ML estimates for possibly hypothetical materials (not first-principles results)

Task: estimate the ML-DFT (r2SCAN) result for PdIn₂(211) surface in P4/mmm, No. 123.
Answer: work function 4.23 eV

Task: estimate the ML model of the study of a defect (r2SCAN+rVV10, against HSE06's band edges) result for an interstitial H atom in HgBe₄Te₅ in I4̄, No. 82 (remark: further charges may be stable).
Answer: ΔEf of the defect at midgap under optimal growth conditions for its formation 1.71 eV

Q: What does ML-r2SCAN+rVV10 with HSE06 band edges give for Mg on the Sb site in InSbSeS₂ in Pnma, No. 62 (remark: further charges may be stable)?
A: The charge-state transition level (0/-) referenced to the VBM is 0.27 eV.

Task: estimate the ML-r2SCAN with HSE06's shift result for melt-quenched amorphous Nb₀.₉₁Ge₀.₀₉Ox (remark: a learned potential made the glass; this method failed a lab check).
Answer: estimated Tauc gap 4.18 eV

Q: What does ML-r2SCAN with hybrid band edges give for the interface between a-Ge₀.₆Sn₀.₄O₂ and 3C-SiC (remark: a learned potential made the glass; this method failed a lab check)?
A: The conduction band offset (Ge₀.₆Sn₀.₄O₂ minus 3C-SiC) is -0.55 eV.

Task: estimate the ML-r2SCAN+rVV10 result for melt-quenched amorphous B₀.₉₂Hf₀.₀₈Ox (remark: a learned potential made the glass).
Answer: elastic modulus 38.8 GPa

Q: What does ML-r2SCAN with HSE06's shift give for melt-quenched amorphous silicon zirconium oxynitride (Si₀.₆₅Zr₀.₃₅O₀.₈₉₈N₀.₇₃₅) (remark: a learned potential made the glass; this method failed a lab check)?
A: The estimated Tauc gap is 3.74 eV.

Task: estimate the ML-HSE06+SOC result for an AlAs₁₋ₓSbₓ (x = 0.6875)/Si heterostructure (substrate: Si₀.₅₉Ge₀.₄₁(001)) (remark: this method failed a lab check).
Answer: valence-band edge of AlAs₀.₃₁₂₅Sb₀.₆₈₇₅ above that of Si 0.70 eV

Task: estimate the ML-DFT (r2SCAN) result for Ca₁₁InP₉ in P2₁3, No. 198.
Answer: electron band mass 5.2 m_e

Task: estimate the ML-DFT (r2SCAN) result for BeZnCr₂S₅ in Cmcm, No. 63.
Answer: ε∞ (r2SCAN) 7.90

Q: What does an ML model of a dielectric-dependent hybrid+SOC give for a KₓAg₁₋ₓNbO₃ (x = 0.5)/AgTaO₃ heterostructure (substrate: Sr₀.₅Ca₀.₅SnO₃(001)) (remark: this method failed a lab check)?
A: The valence-band edge of K₀.₅Ag₀.₅NbO₃ above that of AgTaO₃ is -0.16 eV.

Q: What does ML-DFT (r2SCAN) give for LiAgV₂Te₃ in P6₃mc, No. 186?
A: The E_form is -0.57 eV per atom.